Estimated by a model fitted to DFT

zinc-blende ZnS (F-43m), Zn vacancy beside Si replacing a Zn atom by ML-predicted HSE06 -> complex binding energy for total charge +2 0.6 eV
HfZrO4 (Pc), complex of a Ga_Hf substitution and an O interstitial, an ordered alloy by surrogate HSE06 -> binding energy (positive if they attract) (Fermi level at the host's own trapped hole's level) 0.74 eV
cubic diamond (C), vanadium interstitial defect adjacent to substitutional titanium by ML-predicted DFT-HSE06 -> pair binding energy (energy released on pairing) for Ti(C)^0 + vanadium(i)^+ ⇌ (Ti(C)-vanadium(i))^+ 1.5 eV
diamond cubic Si (Fd-3m), nearest-neighbour pair of the Co interstitial and the Te_Si substitutional defect by ML-estimated HSE06 -> neutral-state association energy 0.45 eV